According to ML-r2SCAN+rVV10, La2RaSe4 in #122 (remark: without LO-TO splitting) has a highest zone-center phonon frequency of 167 cm-1.
At the ML-DFT-HSE06 level, Mn2ZrO6 in C2/m (remark: without LO-TO splitting) shows a highest zone-center phonon frequency of 774 cm-1.
At the ML-DFT-r2SCAN level, Ru3TaP2 in #25 (remark: without LO-TO splitting) shows a highest zone-center phonon frequency of 420 cm-1.
According to ML-r2SCANh, ZnGa2CuP8 in Cm (remark: without LO-TO splitting) has a highest zone-center phonon frequency of 480 cm-1.
At the ML-DFT-r2SCAN level, CuBeAlSi2S7 in Imm2 (remark: without LO-TO splitting) shows a highest zone-center phonon frequency of 620 cm-1.
According to ML-DFT-r2SCAN, BaHf5TiP2Rh2 in #5 (remark: without LO-TO splitting) has a highest zone-center phonon frequency of 326 cm-1.
According to ML-r2SCAN+rVV10, Co2Se3 in #164 (remark: without LO-TO splitting) has a highest zone-center phonon frequency of 280 cm-1.
According to ML-DFT-r2SCAN, MnVNa2H6 in #225 (remark: without LO-TO splitting) has a highest zone-center phonon frequency of 1684 cm-1.